Estimated by a model fitted to DFT

C-type Sc2O3, Cd on Sc's site next to P on Sc's site
functional: surrogate HSE06
neutral-state association energy: 2.82 eV